Crystal; Symmetry; Case; Theory; Remark; Result
La2SO6H2; C2/c; -; ML-r²SCAN; -; average electron effective mass 7.4 m0
Ru(0001) on Ti2N(101) (anti-rutile structure); -; -; ML-r2SCAN+rVV10; this method failed a lab check; reversible work per unit area to separate the interface into two free surfaces 3.93 J/m²
CrTe16S7O56; Pm; (001) surface; an ML model of the study of adsorption in HSE06 (starting from r2SCAN's structures); -; hydrogen adsorption energy calculated with the HSE06 hybrid functional -0.63 eV
Y6SiSnPdSe7; I-42m; -; ML-HSE; -; predicted electronic band gap 0.29 eV
rhombohedral Ti5Al2C3 (0001)/β-Zr2N2S (0001) interface; -; -; ML-r2SCAN+rVV10; this method failed a lab check; work per unit area to separate the interface into two free surfaces 3.82 J/m²
fcc Sc(1 1 0) slab; -; -; ML-r²SCAN; -; surface energy per unit area 1.32 J/m²
InLa2S3; P-3m1; -; ML-r²SCAN; -; Drude plasma energy ħΩ_p 2.23 eV
largely disordered cadmium/a-ZrO2; -; -; ML-r²SCAN; a learned potential made the glass; unrelaxed work of separation 0.47 J/m²
Nb3Ta/a-ZrO2; -; -; ML-r²SCAN; a learned potential made the glass; unrelaxed work of separation 3.46 J/m²
Ag(001) on Mo-ended MoC(0001) (tungsten carbide structure); -; -; ML-r2SCAN+rVV10; this method failed a lab check; reversible work per unit area to separate the interface into two free surfaces 2.91 J/m²
Bi2Cu12Hf2SrO18(01-18) slab; R-3m; -; ML-r²SCAN; -; work function Φ 4.85 eV
Ti2Bi2O7; C2/m; carbon incorporated on the oxygen sublattice; ML-HSE; further charges may be stable; (0/-) level relative to the valence band maximum 1.98 eV
ScSi on AlN(000-1); -; -; ML-r²SCAN; -; specific interface energy γ_i 1.84 J/m²
NbCoIrZn; P2/c; -; ML-r²SCAN; -; α_V/3 at 300 K 8.5 ×10⁻⁶ K⁻¹
cubic rubidium oxide (111)/rhombohedral yttrium oxyfluoride (0001) interface, lattice match 2; -; -; ML-r2SCAN+rVV10; this method failed a lab check; work per unit area to separate the interface into two free surfaces 0.18 J/m²
Y2SiO5; C2/c; (20-1) surface; ML-r2SCAN+rVV10; -; ionization potential (IP) 6.51 eV